Machine-learning estimates, not calculations

crystal  space group  system  theory  remark  result
GaSb  -  In-Si pair (In_Ga–Si_Sb)  ML-predicted DFT-HSE06  -  pair binding energy ((In_Ga–Si_Sb)[-] from In_Ga[0] + Si_Sb[-], energy released on pairing) 0.04 eV
AlAs  -  Si_i migration, net charge 0  ML-predicted DFT-HSE06  -  migration barrier 0.94 eV
zinc-blende ZnS  F-43m  Si on S's site next to Si on S's site  surrogate DFT-HSE06  shallow levels aren't counted  (3-/2-) level relative to the valence band maximum 2.95 eV
rutile O2Sn  -  Hf-N pair (Hf_Sn–N_O)  ML-predicted DFT-HSE06  -  pair binding energy (EF at midgap, energy released on pairing) -0.2 eV